Values estimated by a neural network for known or invented materials (not calculations).

crystal  space group  case  method  remark  result
Ba6Mo3O14  #143  (11-20) surface, from the bulk band edges  ML-r2SCAN+U  -  E_vac − E_VBM 2.71 eV
ZnSc8Ti9N18  #160  (10-14) surface  ML-r²SCAN  -  work function Φ 2.65 eV
crystalline Al3Zn on amorphous ZrO2  -  -  ML-r²SCAN  a learned potential made the glass  unrelaxed W_sep 2.16 J/m²
Na2SbAuO2  P1  (1-12) surface  ML-r²SCAN  -  E_vac − E_VBM 4.07 eV
Pd3Sn on top of Si(111), with Ge segregation  -  -  ML-r²SCAN  -  interfacial energy γ 0.02 J/m²
Sc4Mo5C9  P63/mmc  (0001) surface  ML-r²SCAN  -  work function Φ 3.18 eV
CoPt3 on top of 6H-SiC(0001)  -  -  ML-r²SCAN  -  interfacial energy γ -0.12 J/m²
LaZn2Al2  #123  -  ML-r²SCAN  -  plasma frequency 4.69 eV
Li6FeN4  P42/nmc  -  ML-r²SCAN  -  electron effective mass 1.94 mₑ
Ba2InZrO6  P4/mmm  -  ML-r²SCAN  -  G 69 GPa
Fm-3m BaSe(100) on Pnma Co2Si(001)  -  -  ML-r2SCAN+rVV10  this method failed a lab check  work of separation W_sep 1.15 J/m²
As2Sb4S9  #165  (0001) surface  ML-r2SCAN+rVV10  -  E_vac − E_VBM 5.32 eV
KBaNb5O9  #99  -  ML-HSE06  -  estimated band-gap energy 0.00 eV
MgGa2GeN4  #121  -  ML-HSE06 with spin-orbit coupling where it matters, over all directions  -  electron effective mass 0.234 mₑ
SrAl2  #139  -  ML-r²SCAN  -  mean linear CTE at 300 K 15.4 ppm/°C
Sm3InS6  #36  -  ML-HSE06  4f levels left out  estimated band-gap energy 2.92 eV